Surrogate-model predictions

Formula, Theory, Remark, Work of separation [J/m²]
ScSb (100)/MoP (0001) interface, estimated r²SCAN+rVV10, -, 3.2
Ge₂As₂Te₅ (0001)/LiI (111) interface, estimated r²SCAN+rVV10, -, 0.31
Cd (10-10)/VRh₃ (100) interface, estimated r²SCAN+rVV10, -, 3.28
cubic GeTe (110)/YCuO₂ (11-20) interface, estimated r²SCAN+rVV10, -, 0.85
HfTe₃ (001)/V₃Ge (110) interface, estimated r²SCAN+rVV10, -, 2.49
RuAl (100)/Rb₂PtCl₆ (110) interface, estimated r²SCAN+rVV10, this method failed a lab check: work of separation, 1.62
AgMg (110) on top of BiOCl (001), estimated r²SCAN+rVV10, this method failed a lab check: a work of adhesion's change between two substrates, 0.44
HfB₁₂ (110)/SrMg (100) interface, estimated r²SCAN+rVV10, -, 3.1
Immm V3B4(110) on P63/mmc Ru(10-10), estimated r²SCAN+rVV10, -, 5.24
Immm Ti3B4(001) on R3m NiS(10-11), estimated r²SCAN+rVV10, -, 3.39
CuAu₃ (110)/Ca (111) interface, estimated r²SCAN+rVV10, -, 2.85
NiB (110)/LaRh (001) interface, estimated r²SCAN+rVV10, -, 3.19
TmMg (110)/MgB₂ (10-11) interface, estimated r²SCAN+rVV10, -, 2.52
NiSi (001)/LiPb (11-20) interface, estimated r²SCAN+rVV10, -, 1.53
Na (100)/Sr₂ZnN₂ (001) interface, estimated r²SCAN+rVV10, this method failed a lab check: work of separation, 0.52
Pm-3m ScPt(110) on Fm-3m Li3Sb(111), estimated r²SCAN+rVV10, this method failed a lab check: work of separation, 1.05